Machine-learning estimates, not calculations

Crystal & Space group & System & Method & Remark & Result \\
\hline
monoclinic HfO2 & - & 1NN complex of the Mo-on-Hf substitution with a vacant O site & ML-HSE06 & shallow levels aren't counted & depth of the +3/+2 level below the CBM 2.97 eV \\
sinoite (Si2N2O) & - & Ta on Si's site next to a vacancy of N & estimated HSE06 & - & binding energy at E_F = the valence band's top -0.72 eV \\
α-quartz SiO2 & - & substitutional S on the O site in the first coordination shell of Re substituting for Si & ML-estimated HSE06 & shallow levels aren't counted & transition level above valence band (+1/0) 4.27 eV \\
β-Si3N4 & P63/m & Nb at a Si site beside Mn on the Si site & surrogate HSE06 & shallow levels aren't counted & thermodynamic +1/0 level above the valence band 1.32 eV \\
ZnO & - & Sn_Zn with a neighbouring V_Zn [-2], wurtzite & ML-predicted r2SCAN & - & energy barrier for diffusion (excluding formation) 1.29 eV \\
4H-SiC & - & Sn replacing a C atom beside Al at a Si site & ML-predicted HSE06 & - & binding energy of the neutral pair 1.33 eV \\
diamond cubic Si & Fd-3m & first-neighbour pair formed by the Co interstitial and an interstitial Cr atom & ML-estimated HSE06 & - & pair binding energy (Co_i(+1) + Cr_i(+1) → Co_i–Cr_i(+2)) -0.09 eV \\
SnO2 & P42/mnm & Fe interstitial in charge state +3, rutile & surrogate r2SCAN & - & rate-limiting migration barrier 0.53 eV \\
YOF & R-3m & migration of interstitial iron, rhombohedral, charge 0 & estimated r2SCAN & - & migration barrier 1.72 eV \\
bixbyite Sc2O3 & - & Mg on Sc's site next to Sb on Sc's site & surrogate HSE06 & shallow levels aren't counted & thermodynamic charge transition level (+2/+1) from the valence band 0.27 eV \\
wurtzite AlN & - & interstitial Cl next to a Co interstitial & ML-predicted HSE06 & shallow levels aren't counted & transition level for +2/+1 relative to the VBM 2.49 eV \\
ZnSe & F-43m & interstitial chromium diffusion, zinc-blende, charge +1 & ML-HSE06 & - & kinetic barrier to long-range diffusion 0.46 eV \\
rutile GeO2 & - & W_Ge–V_Ge complex in charge state -2 & surrogate r2SCAN & - & rate-limiting migration barrier 3.5 eV \\
cubic Y2O3 & Ia-3 & interstitial N next to interstitial vanadium (V, which isn't a vacancy) & surrogate DFT-HSE06 & shallow levels aren't counted & (0/-) defect level above the top of the valence band 4.04 eV \\
Hf0.5Zr0.5O2 in hafnia's polar orthorhombic form, with Hf and Zr in alternate (001) planes & - & interstitial Ag atom in the 0 charge state & ML-predicted HSE06 & - & kinetic barrier to long-range diffusion 1.17 eV \\
bixbyite In2O3 & - & interstitial Ti atoms in the +2 charge state & estimated r2SCAN & - & kinetic barrier to long-range diffusion 1.46 eV \\